Machine-learning estimates (not first-principles results).

rhombohedral ordered IrSb₁.₅As₁.₅ (space group R3̄); ML-r²SCAN+rVV10; rate of change of the band gap with pressure: 39 meV/GPa
Co5PdAu6 (space group Cmmm); ML-r2SCAN meta-GGA; crystal binding energy relative to isolated atoms: 3.92 eV per atom
RaLaPbRuO6 (space group I-4); ML-r2SCAN meta-GGA; E(VB) − E(VB−1) in the spin channel of the valence-band maximum: 0.156 eV
trigonal CaZnO(AsO₄) (space group P3₁); ML-r²SCAN+U shifted to the HSE06 gap; estimated absorption edge offset above Eg: 0.155 eV